| compound | symmetry | method | colour CIELAB (L*) |
|---|---|---|---|
| hexagonal Ga3Ge2IrLa3 | P-62m | ML-r2SCAN | 77.6 |
| tetragonal Fe8Ga3Mn2Zn3 | P4/nmm | ML-r2SCAN | 79.0 |
| rhombohedral Co2Hf2RuSi4 | R-3m | ML-r2SCAN | 73.3 |
| monoclinic Ba3Bi2Hf | C2/m | ML-r2SCAN | 66.9 |
| orthorhombic Fe6YZn5 | Fddd | ML-r2SCAN | 79.7 |
| Sc5Si3C | P63/mcm | ML-r2SCAN | 74.5 |
| CaNiCoP2 | Amm2 | ML-r2SCAN | 72.9 |
| hexagonal InPd2Sn2 | P6_3/mmc | ML-r2SCAN | 84.4 |
| Au6RhV2 | Immm | ML-r²SCAN+rVV10 | 80.6 |
| cubic AuMg3Sr | Pm-3m | ML-r2SCAN | 81.0 |
| rhombohedral CaCr2P2 | R-3m | ML-r2SCAN | 68.0 |
| tetragonal Pd2Ta5 | I4/mmm | ML-r2SCAN | 78.4 |